At the ML-HSE06 with spin–orbit coupling level, an InxGa1−xAs (x = 0.5)/In0.375Al0.3125Ga0.3125As heterostructure on GaAs(001) (remark: this method failed a lab check) shows a hole barrier from the first layer into the second of 0.20 eV.
At the ML-HSE06 with spin–orbit coupling level, a germanium/In0.4375Al0.375Ga0.1875As0.75Sb0.25 heterostructure on In0.625Al0.375As(001) (remark: this method failed a lab check) shows a hole barrier from the first layer into the second of 0.61 eV.
According to ML-HSE06 with spin–orbit coupling, In0.625Al0.375As0.625Sb0.375/InP on Al0.9375Ga0.0625P(110) (remark: this method failed a lab check) has a hole barrier from the first layer into the second of 0.93 eV.
At the ML-HSE06 with spin–orbit coupling level, Al0.5Ga0.5As0.875Sb0.125/GaAs0.4375P0.5625 on In0.25Al0.75As(001) (remark: this method failed a lab check) shows a hole barrier from the first layer into the second of -0.06 eV.
According to ML-HSE06 with spin–orbit coupling, InAs0.5P0.5/Al0.5Ga0.5As0.375Sb0.625 on InP(001) (remark: this method failed a lab check) has a hole barrier from the first layer into the second of -0.45 eV.
At the ML-HSE06 with spin–orbit coupling level, an In0.25Al0.5Ga0.25As0.625Sb0.375/In0.75Ga0.25As0.875P0.125 heterostructure on GaAs(001) (remark: this method failed a lab check) shows a hole barrier from the first layer into the second of 0.23 eV.
According to ML-HSE06 with spin–orbit coupling, In0.375Al0.625As0.1875P0.8125/ZnSe0.8125Te0.1875 on GaAs(001) (remark: this method failed a lab check) has a hole barrier from the first layer into the second of -0.10 eV.
At the ML-HSE06 with spin–orbit coupling level, an AlAs1−xPx (x = 0.5)/In0.0625Al0.4375Ga0.5As heterostructure on GaAs(001) (remark: this method failed a lab check) shows a hole barrier from the first layer into the second of -0.53 eV.
At the ML-HSE06 with spin–orbit coupling level, a Si1−xGex (x = 0.9375)/Si1−xGex (x = 0.125) heterostructure on Ge(110) (remark: this method failed a lab check) shows a hole barrier from the first layer into the second of 0.46 eV.
At the ML-HSE06 with spin–orbit coupling level, GaAs/Hg0.375Zn0.625S on GaAs(001) (remark: this method failed a lab check) shows a hole barrier from the first layer into the second of 1.02 eV.
According to ML-HSE06 with spin–orbit coupling, an InP1−xSbx (x = 0.3125)/Hg0.3125Cd0.5625Mg0.125S heterostructure on InP(001) (remark: this method failed a lab check) has a hole barrier from the first layer into the second of 1.41 eV.
According to ML-HSE06 with spin–orbit coupling, a gallium nitride/MgxZn1−xO (x = 0.125) heterostructure on Al0.25Ga0.75N(0001) (remark: this method failed a lab check) has a hole barrier from the first layer into the second of 0.00 eV.
According to ML-HSE06 with spin–orbit coupling, Hg0.625Cd0.375Te/Cd0.6875Mg0.3125Te on CdTe(001) (remark: this method failed a lab check) has a hole barrier from the first layer into the second of 0.50 eV.
At the ML-HSE06 with spin–orbit coupling level, an In0.1875Al0.0625Ga0.75As/AlAs1−xPx (x = 0.6875) heterostructure on GaP(110) (remark: this method failed a lab check) shows a hole barrier from the first layer into the second of 1.14 eV.
According to ML-HSE06 with spin–orbit coupling, InAs/GaAs0.5625Sb0.4375 on InAs0.875P0.125(001) (remark: this method failed a lab check) has a hole barrier from the first layer into the second of -0.42 eV.
According to ML-HSE06 with spin–orbit coupling, a cadmium telluride/Cd0.6875Mg0.3125S0.1875Te0.8125 heterostructure on In0.625Al0.375Sb(001) (remark: this method failed a lab check) has a hole barrier from the first layer into the second of 0.30 eV.
According to ML-HSE06 with spin–orbit coupling, an indium arsenide/In0.375Al0.625As0.4375Sb0.5625 heterostructure on AlAs0.9375Sb0.0625(001) (remark: this method failed a lab check) has a hole barrier from the first layer into the second of -0.26 eV.
At the ML-HSE06 with spin–orbit coupling level, an In0.375Al0.5625Ga0.0625N/In0.0625Al0.8125Ga0.125N heterostructure on Al0.25Ga0.75N(0001) (remark: this method failed a lab check) shows a hole barrier from the first layer into the second of 0.63 eV.
According to ML-HSE06 with spin–orbit coupling, In0.5625Al0.3125Ga0.125As/AlAs0.625Sb0.375 on In0.3125Ga0.6875As(001) (remark: this method failed a lab check) has a hole barrier from the first layer into the second of -0.08 eV.
According to ML-HSE06 with spin–orbit coupling, an In0.6875Ga0.3125As0.75P0.25/In0.0625Ga0.9375As0.4375P0.5625 heterostructure on GaAs0.25P0.75(001) (remark: this method failed a lab check) has a hole barrier from the first layer into the second of 0.45 eV.
According to ML-HSE06 with spin–orbit coupling, In0.4375Al0.5625As0.875P0.125/Ge on Zn0.8125Cd0.1875Se(001) (remark: this method failed a lab check) has a hole barrier from the first layer into the second of -0.91 eV.
At the ML-HSE06 with spin–orbit coupling level, a GaAs1−xPx (x = 0.0625)/InAs1−xPx (x = 0.9375) heterostructure on AlAs0.125P0.875(001) (remark: this method failed a lab check) shows a hole barrier from the first layer into the second of 0.20 eV.
According to ML-HSE06 with spin–orbit coupling, a Cd0.9375Mg0.0625S0.1875Se0.6875Te0.125/In0.875Al0.125As0.5Sb0.5 heterostructure on GaSb(001) (remark: this method failed a lab check) has a hole barrier from the first layer into the second of -1.14 eV.
According to ML-HSE06 with spin–orbit coupling, an indium arsenide/In0.4375Al0.5625As0.5625Sb0.4375 heterostructure on InP(001) (remark: this method failed a lab check) has a hole barrier from the first layer into the second of -0.12 eV.